Estimates from a network trained on simulations for known or invented materials

Crystal & Symmetry & Case & Method & Result \\
\hline
trititanium pentoxide & Cc & for T = 300 K & ML-r2SCAN+U & lattice thermal conductivity without isotope scattering 7.2 W/m-K \\
C4H4O5N & P-1 & at 300 K & ML-r2SCAN & lattice thermal conductivity without isotope scattering 1.95 W/m-K \\
MgAl$_4$SiMo$_2$As$_2$S$_4$ & I$\bar{4}$m2 & temperature: 300 & ML-r2SCAN+rVV10 & isotope-pure κ$_{ph}$ at room temperature, averaged over directions (BTE, r2SCAN) 24.6 W/m-K \\
KMg4Bi3 & P4/mmm & at 300 K & ML-r2SCAN & lattice thermal conductivity without isotope scattering 1.53 W/m-K \\
calcium uranate & Pbcm & for T = 300 K & ML-r2SCAN & lattice thermal conductivity without isotope scattering 3.2 W/m-K \\
potassium niobate & R$\bar{3}$ & - & ML-r2SCAN & isotope-pure κ$_{ph}$ at room temperature, averaged over directions (BTE, r2SCAN) 3.6 W/m-K \\
Ca$_2$Y$_2$Zn$_3$Co$_3$As$_2$O$_{12}$ & R$\bar{3}$c & temperature: 300 & ML-r2SCAN & isotope-pure κ$_{ph}$ at room temperature, averaged over directions (BTE, r2SCAN) 2.63 W/m-K \\
Fr$_2$PtH$_6$ & Fm$\bar{3}$m & temperature: 300 & ML-r2SCAN & isotope-pure κ$_{ph}$ at room temperature, averaged over directions (BTE, r2SCAN) 2.30 W/m-K \\
ordered Ba$_{0.4}$Sr$_{0.6}$O & P$\bar{3}$m1 & for T = 300 K & ML-r2SCAN & lattice thermal conductivity without isotope scattering 3.3 W/m-K \\
Fe$_6$TeO$_{12}$ & P2$_1$ & - & ML-r2SCAN & isotope-pure κ$_{ph}$ at room temperature, averaged over directions (BTE, r2SCAN) 6.6 W/m-K \\
BiMgO(TaO$_4$) & P2$_1$ & for T = 300 K & ML-r2SCAN & lattice thermal conductivity without isotope scattering 2.67 W/m-K \\
Ge4Se3O & P-1 & - & ML-r2SCAN+rVV10 & isotope-pure κ$_{ph}$ at room temperature, averaged over directions (BTE, r2SCAN) 3.6 W/m-K \\
Mg3ZnSe4 & P-43m & - & ML-r2SCAN+rVV10 & isotope-pure κ$_{ph}$ at room temperature, averaged over directions (BTE, r2SCAN) 16.1 W/m-K \\
ordered Mg$_{0.5}$Cd$_{0.5}$Te$_{0.75}$Se$_{0.25}$ & Cm & temperature: 300 & ML-r2SCAN+rVV10 & isotope-pure κ$_{ph}$ at room temperature, averaged over directions (BTE, r2SCAN) 4.0 W/m-K \\
NiMnMoO$_6$ & P4$_2$nm & for T = 300 K & ML-r2SCAN+U & lattice thermal conductivity without isotope scattering 12.1 W/m-K \\
Sr2SnSb2 & Cmc21 & at 300 K & ML-r2SCAN+rVV10 & lattice thermal conductivity without isotope scattering 1.15 W/m-K \\
K2CrP2S7 & C2/m & - & ML-r2SCAN+rVV10 & isotope-pure κ$_{ph}$ at room temperature, averaged over directions (BTE, r2SCAN) 0.87 W/m-K \\
Ac$_2$MgSnS$_6$ & Immm & for T = 300 K & ML-r2SCAN & lattice thermal conductivity without isotope scattering 1.69 W/m-K \\
Al$_8$Si$_3$C$_9$ & R$\bar{3}$ & temperature: 300 & ML-r2SCAN & isotope-pure κ$_{ph}$ at room temperature, averaged over directions (BTE, r2SCAN) 22.4 W/m-K \\
CoWBO$_6$ & C2 & for T = 300 K & ML-r2SCAN+U & lattice thermal conductivity without isotope scattering 7.4 W/m-K \\
Sr$_{12}$Co$_3$Te$_6$P$_3$F$_7$ & Pnma & for T = 300 K & ML-r2SCAN+rVV10 & lattice thermal conductivity without isotope scattering 1.80 W/m-K \\
ordered Ba$_{1.5}$Sr$_{4.5}$Zn$_2$TeO$_7$ & P$\bar{1}$ & for T = 300 K & ML-r2SCAN+U & lattice thermal conductivity without isotope scattering 1.61 W/m-K \\
SrZn$_2$P$_2$ & I4/mmm & for T = 300 K & ML-r2SCAN+rVV10 & lattice thermal conductivity without isotope scattering 3.5 W/m-K \\
Lu$_2$MnO$_4$ & Pbca & for T = 300 K & ML-r2SCAN+U & lattice thermal conductivity without isotope scattering 5.3 W/m-K \\